Formula; Space group; Case; Method; Ionization potential [eV]
ZrTiCu2O6; C2/m; (001) surface, from the bulk band edges; ML-r2SCAN meta-GGA; 6.16